Values estimated by a neural network for possibly hypothetical materials (not simulated directly)

largely disordered La3Ru on amorphous ZrO2 with 7 O/nm² between them by ML-r2SCAN (remark: a learned potential made the glass) → work of adhesion Wad for rigid separation 4.02 J/m^2
cubic K2MgZnF6 (Fm-3m, No. 225) by ML-r2SCAN → estimated band gap Eg 6.50 eV
Si26La5.1Ta2.7O66.3 glass by ML-r2SCAN (remark: a learned potential made the glass) → energy of formation -3.04 eV/atom
monolayer GaS in contact with TaN (100) by ML-r2SCAN+rVV10 → work of adhesion W_adh for rigid separation 2.09 J/m^2
P-3m1 Ge2Sb2Te5(0001) on F-43m GaP(110) by ML-r2SCAN+rVV10 with HSE06 band edges → Ev(film) - Ev(substrate) 0.61 eV
orthorhombic La3Al2Ga4Si2 (Pmn21, No. 31) by ML-r2SCAN → intraband plasma energy at the r2SCAN level 3.27 eV
orthorhombic Rb2LiPS4 (Fddd, No. 70) by ML-r2SCAN → estimated band gap Eg 3.12 eV
Rh (111) on top of TaN-terminated TaN (11−21) (ε-TaN structure) by ML-r2SCAN+rVV10 (remark: this method failed a lab check) → separation work 3.96 J/m^2